Estimates for ideal, clean interfaces

estimated r²SCAN+rVV10 gives Pm-3m AuZn(100) on P42/mnm RuO2(101) a work per unit area to separate the interface into two free surfaces of 2.18 J/m².
estimated r²SCAN+rVV10 gives KYS2(10-14) on TiNiSn(100) a work per unit area to separate the interface into two free surfaces of 1.45 J/m².
estimated r²SCAN+rVV10 gives V(110) on Pd(111) a work per unit area to separate the interface into two free surfaces of 5.88 J/m².
estimated r²SCAN+rVV10 gives Sb2Te(0001) on zinc-blende BN(110) (remark: this method failed a lab check: work of separation) a work per unit area to separate the interface into two free surfaces of 0.4 J/m².
estimated r²SCAN+rVV10 gives Ar(100) on CdO(100) a work per unit area to separate the interface into two free surfaces of 0.17 J/m².
estimated r²SCAN+rVV10 predicts that C2/m Nb6C5(110) on Pm-3m HfRu(110) has a work per unit area to separate the interface into two free surfaces of 3.72 J/m².
estimated r²SCAN+rVV10 predicts that body-centered cubic W(110) on Sm2O2S(0001) (remark: this method failed a lab check: work of separation) has a work per unit area to separate the interface into two free surfaces of 2.08 J/m².
estimated r²SCAN+rVV10 gives Mn2Au(001) on CdCN2(01-12) (remark: this method failed a lab check: work of separation) a work per unit area to separate the interface into two free surfaces of 1.19 J/m².
estimated r²SCAN+rVV10 predicts that Sr2NBr(10-14) on La2GeI2(0001) has a work per unit area to separate the interface into two free surfaces of 0.36 J/m².
estimated r²SCAN+rVV10 predicts that ScAl3(110) on Bi2O2Se(103) (remark: this method failed a lab check: work of separation) has a work per unit area to separate the interface into two free surfaces of 2.16 J/m².
estimated r²SCAN+rVV10 gives PtGe2(010) on MoN(11-20) a work per unit area to separate the interface into two free surfaces of 2.4 J/m².
estimated r²SCAN+rVV10 gives Li(110) on ScAlO3(100) (remark: this method failed a lab check: work of separation) a work per unit area to separate the interface into two free surfaces of 1.75 J/m².
estimated r²SCAN+rVV10 predicts that Pm-3m TiRe(111) on Fd-3m Pd13Te3(111) has a work per unit area to separate the interface into two free surfaces of 5.16 J/m².
estimated r²SCAN+rVV10 predicts that FePt(001) on TaN(11-20) [P-6m2] has a work per unit area to separate the interface into two free surfaces of 4 J/m².
estimated r²SCAN+rVV10 gives ZrW2(110) on ScB12(110) a work per unit area to separate the interface into two free surfaces of 6.69 J/m².
estimated r²SCAN+rVV10 gives ZrPtGe(001) on RuAl(100) a work per unit area to separate the interface into two free surfaces of 4.48 J/m².
estimated r²SCAN+rVV10 predicts that CaSb2O6(10-11) on cubic ZrO2(110) has a work per unit area to separate the interface into two free surfaces of 1.89 J/m².
estimated r²SCAN+rVV10 gives TiH2(112) on FeSi(100) (remark: this method failed a lab check: work of separation) a work per unit area to separate the interface into two free surfaces of 3.16 J/m².
estimated r²SCAN+rVV10 gives CuAl(10-1) on Ta3AlC2(0001) a work per unit area to separate the interface into two free surfaces of 3.83 J/m².
estimated r²SCAN+rVV10 gives TiGe2(010) on Ta2Si(112) a work per unit area to separate the interface into two free surfaces of 3.91 J/m².
estimated r²SCAN+rVV10 gives orthorhombic perovskite-type NaTaO3(010) with a W(110) overlayer (remark: this method failed a lab check: a work of adhesion's change between two substrates) a reversible work per unit area to separate the interface into two free surfaces of 0.9 J/m².
estimated r²SCAN+rVV10 gives In(001) on Hf2S(10-12) a work per unit area to separate the interface into two free surfaces of 2.62 J/m².
estimated r²SCAN+rVV10 gives Dy(10-10) on PtIn2(111) a work per unit area to separate the interface into two free surfaces of 2.38 J/m².
estimated r²SCAN+rVV10 predicts that MnPt(110) on Co2FeAl(110) has a work per unit area to separate the interface into two free surfaces of 4 J/m².